| Compound | Method | Remark | Electron barrier from the first layer into the second [eV] |
|---|---|---|---|
| junction between CdTe<sub>0.875</sub>S<sub>0.125</sub> and CdTe<sub>0.625</sub>Se<sub>0.375</sub>, (001) orientation, at the in-plane lattice constant of MgTe | ML-HSE06 with spin–orbit coupling | this method failed a lab check | -0.2 |
| junction between Ga<sub>0.5</sub>In<sub>0.5</sub>As and In<sub>0.6875</sub>Al<sub>0.0625</sub>Ga<sub>0.25</sub>As, (001) orientation, at the in-plane lattice constant of GaSb | ML-HSE06 with spin–orbit coupling | this method failed a lab check | 0.0 |
| junction between InSb<sub>0.3125</sub>P<sub>0.6875</sub> and AlSb, (001) orientation, at the in-plane lattice constant of In<sub>0.25</sub>Al<sub>0.75</sub>Sb | ML-HSE06 with spin–orbit coupling | this method failed a lab check | 1.1 |
| junction between Ga<sub>0.5625</sub>Al<sub>0.4375</sub>Sb and In<sub>0.1875</sub>Al<sub>0.8125</sub>As<sub>0.4375</sub>Sb<sub>0.5625</sub>, (001) orientation, at the in-plane lattice constant of InAs<sub>0.5625</sub>Sb<sub>0.4375</sub> | ML-HSE06 with spin–orbit coupling | this method failed a lab check | 0.0 |